Surrogate-model predictions for real and hypothetical materials (not simulated directly).

Within ML-DFT (r2SCAN), LaInO₃ (lanthanum indium oxide) [C2/c] (remark: without LO-TO splitting) is found to have a top zone-centre optical mode of 636 cm⁻¹.

Within ML-DFT (r2SCAN), Cs₄Mg₃F₁₀ (cesium magnesium fluoride) [Cmce] (remark: without LO-TO splitting) is found to have a top zone-centre optical mode of 530 cm⁻¹.